Approximate values: calculated results with some random noise added.

The approximate HSE number for the E(-1/0) - E_VBM of the Fe_Al defect in α-Al2O3 is about 4.62 eV.
The entry for Ir Σ11(113) with O_i at GB site 1 records the approximate r²SCAN segregation energy normalized by the number of defects as about -1.74 eV.
The entry for Zn_Ga–S_As in CuAu-type InGaAs2 (compositionally ordered alloy) records the approximate r²SCAN ΔE relative to the closest pair (lowest found, q = 0, d = 4.84 Å) as about 0.3 eV.
Property: binding energy (positive if bound) for neutral pair from neutral constituents; system: Li_i–In_Ga in zinc-blende GaAs (F-43m); approximate HSE value: 0.0 eV.
The approximate r²SCAN value of the change in the band offsets of In0.5Ga0.5As relative to InP for Sb in place of As or P at the interface of In0.5Ga0.5As on InP(001) (0.72×10¹⁴ per cm²) is 0.0 eV.
Question: For F_O–F_O in theta-Al2O3, what is the binding energy (positive if bound) for neutral pair from neutral constituents in approximate HSE? Answer: about 1.04 eV.
With approximate r²SCAN+rVV10 with HSE06 band edges, the CBO (In2Se3-tet relative to WTe2) for 1L-In2Se3-tet/1L-WTe2 is -0.4 eV.
Evaluating the interfacial segregation energy relative to bulk InP for Sn in place of Ga or In at the interface of In0.5Ga0.5As on InP(001) (1.43×10¹⁴ per cm²) with approximate HSE gives about -0.2 eV.
The VBO (Ge relative to AlAs0.25P0.4375Sb0.3125) obtained with approximate HSE06 + SOC for the interface of Ge with AlAs0.25P0.4375Sb0.3125, coherently strained to (110)-oriented Ge is 0.83 eV.
Next is Sb_Si–As_Si in zinc-blende SiGe (F-43m, compositionally ordered alloy), where approximate HSE puts the binding energy (positive if bound) for Fermi level at the conduction band minimum at about -0.1 eV.
Note on Bi in place of As or P at the interface of In0.5Al0.5As on InP(001) (0.72×10¹⁴ per cm²): change in the band offsets of In0.5Al0.5As relative to InP with approximate r²SCAN is about 0.01 eV.
The approximate HSE value of the E_CBM - E(-2/0) for H_i–Al_Hf in HfZrO4 (Pc, compositionally ordered alloy) is 1.28 eV.
Entry for Bi substituting for Ge or Si at the Ge/Si(110) heterointerface (1.59×10¹⁴ atoms/cm²): approximate r²SCAN partition energy ΔE_part (in Ge relative to in Si) = -0.03 eV.
The E_CBM - E(-1/0) obtained with approximate HSE for V_O–N_O in HfZrO4 (Pc, compositionally ordered alloy) (remark: a level of N_O–v_O may be missing) is about 1.3 eV.
At the approximate r²SCAN level, the energy change on moving the impurity from bulk germanium to the interface for Pb substituting for Ge or Si at the Ge/Si(110) heterointerface (1.59×10¹⁴ atoms/cm²) is 0.0 eV.
Evaluating the VBO (phosphorene relative to BiTeBr) for 1L-BiTeBr/1L-phosphorene (remark: unreliable, as it has next to no gap; this method failed a lab check: barrier for holes) with approximate r²SCAN+rVV10 with HSE06 band edges gives about 1.34 eV.
